Machine-learning estimates for known or invented materials.

[ML-r2SCAN meta-GGA] amorphous Fe58Hf23Mg19 (at.%) (remark: a learned potential made the glass): density = 8.4 g/cm³
[ML-r²SCAN+rVV10] amorphous Si0.58Nb0.22Al0.2O0.843N0.778 (remark: a learned potential made the glass): density = 3.5 g/cm³
[ML-r2SCAN meta-GGA] amorphous Fe42Zr29B16P13 (at.%) (remark: a learned potential made the glass): density = 6.6 g/cm³
[ML-r²SCAN+rVV10] amorphous (HfO2)0.79(ZrO2)0.11(ZnO)0.1 (remark: a learned potential made the glass): density = 8.8 g/cm³